| formula | method | remark | maximum zone-center phonon frequency (no LO-TO splitting) [cm-1] |
|---|---|---|---|
| L21 Ni₂ZrAl | ML-r2SCAN | without LO-TO splitting | 285 |